Estimates, from a fitted model

Each compound, then its ML-estimated shear sound velocity [m/s]
Pt3Tl2Se2 is 1400
SnCrS<sub>3</sub> is 2400
Zr<sub>1.12</sub>Ir<sub>0.735</sub>Rh<sub>0.245</sub>Sb<sub>0.9</sub> is 2600
NSi<sub>2</sub> is 5445
Ba<sub>0.42</sub>Ni<sub>4</sub>Sb<sub>8.37</sub>Sn<sub>3.63</sub> is 2400
BaCaBeSb2 is 2300
CsAuBr4 is 1000
Ag<sub>5</sub>LiS<sub>3</sub> is 1500
Ga<sub>2</sub>EuSiSe<sub>6</sub> is 2000
ScAgS2 is 2400
Ba<sub>0.92</sub>Pt<sub>4</sub>Sb<sub>7.45</sub>Ge<sub>4.55</sub> is 2100
Fe<sub>2</sub>Mn is 3200
YSbRh is 2500
Ca3Pr2B4O12 is 3300
InS<sub>0.06</sub>Se<sub>0.94</sub> is 1700
Pb<sub>2</sub>KF<sub>5</sub> is 1600